# Approximate values from a learned model (not first-principles results)

Task: estimate the ML-r2SCAN with hybrid band edges result for 4H-SiC covered by a-Ga0.6Al0.4O1.5 (remark: a learned potential made the glass; this method failed a lab check).
Answer: conduction-band offset ΔE_c (Ga0.6Al0.4O1.5 minus 4H-SiC) -0.46 eV

Q: What does ML-HSE06 with spin–orbit coupling give for Cd0.9375Mg0.0625S/Zn0.375Cd0.1875Mg0.4375S0.375Se0.625 on GaP(001) (remark: this method failed a lab check)?
A: The valence-band edge of Cd0.9375Mg0.0625S above that of Zn0.375Cd0.1875Mg0.4375S0.375Se0.625 is -0.17 eV.

Task: estimate the ML-r2SCAN+U on a learned potential's paths result for O migration by the vacancy mechanism in CaAl2O4 (space group Imma) (charge: -2, path: the easiest).
Answer: migration energy barrier 0.71 eV

Task: estimate the ML-r2SCAN+rVV10 result for cubic Ag(100) on top of tetragonal MgTa2O6(100) (remark: this method failed a lab check).
Answer: work of interfacial separation 0.57 J/m2

Q: What does ML-HSE give for orthorhombic Tm6CoTe2Pt5 (space group Immm) (remark: 4f levels left out)?
A: The estimated band gap E_g is 0.00 eV.

Q: What does ML-r2SCAN+U+rVV10 give for trigonal PtCaI6 (space group P-31m)?
A: The estimated band gap E_g is 1.07 eV.

Q: What does ML-r2SCAN+U give for Li4CrGeO6 (space group C2)?
A: The estimated band gap E_g is 0.79 eV.

Q: What does ML-r2SCAN with HSE06 band edges give for Ta on La's site in LaTaO4 (space group P2/c) (remark: further charges may be stable)?
A: The ε(0/-) − E_v is 5.00 eV.

Task: estimate the ML-r2SCAN+rVV10 result for ML TiS3 in contact with Rh(111).
Answer: rigid work of separation 2.44 J/m2

Q: What does ML-r2SCAN+rVV10 give for bilayer ZrTe2 (remark: this method failed a lab check)?
A: The interlayer separation energy is 0.323 J/m2.

Task: estimate the ML-r2SCAN with HSE06's shift result for 82.4SiO2·17.6In2O3 glass (remark: a learned potential made the glass; this method failed a lab check).
Answer: estimated optical gap E_opt from Tauc extrapolation 4.25 eV

Task: estimate the ML-r²SCAN result for YRhGeO5 (space group Pbam).
Answer: static ε_r 13.0

Task: estimate the ML-r2SCAN+rVV10 result for 57In2O3·33Ta2O5·10B2O3 glass (remark: a learned potential made the glass).
Answer: elastic modulus 99 GPa

Q: What does ML-r2SCAN with HSE06 band edges give for IrSn on an O-terminated diamond(111) substrate (remark: this method failed a lab check)?
A: The n-type barrier height is 4.13 eV.

Task: estimate the ML-HSE result for a Ti antisite on the Sn site in trigonal SnTi2O6 (space group P321) (remark: further charges may be stable).
Answer: ε(0/-) − E_v 3.67 eV

Q: What does ML-r²SCAN give for 58Ga2O3·28Al2O3·14Sc2O3 glass (remark: a learned potential made the glass)?
A: The energy of formation is -2.67 eV per atom.